Calculated results with some random noise added

| crystal | case | theory | migration barrier along [0 0 1] [eV] |
|---|---|---|---|
| orthorhombic disilicon dinitride oxide | P_i diffusion, 1+ charge state | approximate r²SCAN | 0.58 |